# Neural-network predictions for possibly hypothetical materials (not first-principles results)

Formula, Theory, Remark, Interfacial work of separation [J m⁻²]
Ta2Si(101) (I4/mcm)/GaSb(110) (F-43m), ML-r2SCAN+rVV10, this method failed a lab check, 2.16
GaAs(100) (F-43m)/BP(100) (F-43m), ML-r2SCAN+rVV10, this method failed a lab check, 2.82
ZrB12(110) (Fm-3m)/CdSe(110) (F-43m), ML-r2SCAN+rVV10, this method failed a lab check, 1.33
MgMoO4(110) (C2/m)/Ca2Al2O5(010) (Ima2), ML-r2SCAN+rVV10, this method failed a lab check, 1.17
P-3m1 CaCd2Sb2(0001) on Immm K2PtS2(011), ML-r2SCAN+rVV10, this method failed a lab check, 0.53
Ag(110) (Fm-3m)/TiAl3(001) (I4/mmm), ML-r2SCAN+rVV10, this method failed a lab check, 2.64
Cu2GeTe3(010) (Imm2)/Mg2SiO4(100) (Pnma), ML-r2SCAN+rVV10, this method failed a lab check, 0.39
Rh(111) (Fm-3m)/CaSnO3(010) (Pnma), ML-r2SCAN+rVV10, this method failed a lab check, 2.19
"PbZrO3(011) (Pbam)/In6WO12(12-3-1) (R-3), fit 2", ML-r2SCAN+rVV10, this method failed a lab check, 1.58
"I4/mmm Mn2Au(001) on P-6m2 WC(10-10), fit 3", ML-r2SCAN+rVV10, this method failed a lab check, 4.11
RbI(100) (Fm-3m)/Ca2Ga2O5(010) (Ima2), ML-r2SCAN+rVV10, this method failed a lab check, 0.54
P4132 Mo3Al2C(110) on F-43m YNiBi(110), ML-r2SCAN+rVV10, this method failed a lab check, 2.68
RbMnF3(100) (Pm-3m)/LaZn5(10-10) (P6/mmm), ML-r2SCAN+rVV10, this method failed a lab check, 1.46
W2C(010) (Pbcn)/4H SiC(0001)A, ML-r2SCAN+rVV10, this method failed a lab check, 5.64
"MgF2(110) (P42/mnm)/PdO2(10-10) (P3121), fit 3", ML-r2SCAN+rVV10, this method failed a lab check, 0.75
TlInSe2(100) (I4/mcm)/MoS2(0001) (R3m), ML-r2SCAN+rVV10, this method failed a lab check, 0.22
"W(110) (Im-3m)/HoRh(110) (Pm-3m), fit 2", ML-r2SCAN+rVV10, this method failed a lab check, 3.90
Fddd BaAu2P4(001) on P-4m2 InGaAs2(100) [zincblende (110)], ML-r2SCAN+rVV10, this method failed a lab check, 0.95
IrO2(100) (P42/mnm)/BaMg2Sb2(10-11) (P-3m1), ML-r2SCAN+rVV10, this method failed a lab check, 1.99
Mo(110) (Im-3m)/AgTaF6(102) (P42/mcm), ML-r2SCAN+rVV10, this method failed a lab check, 1.30
Fm-3m Xe(100) on P41212 TeO2(100), ML-r2SCAN+rVV10, this method failed a lab check, 0.12
NiAl(110) (Pm-3m)/SrP(10-10) (P-62m), ML-r2SCAN+rVV10, this method failed a lab check, 1.69
"Ag2O3(010) (Fdd2)/Al2O3(0001) (R-3c), fit 2", ML-r2SCAN+rVV10, this method failed a lab check, 1.90
PbS(100) (Fm-3m)/BaCu2Se2(100) (Pnma), ML-r2SCAN+rVV10, this method failed a lab check, 0.91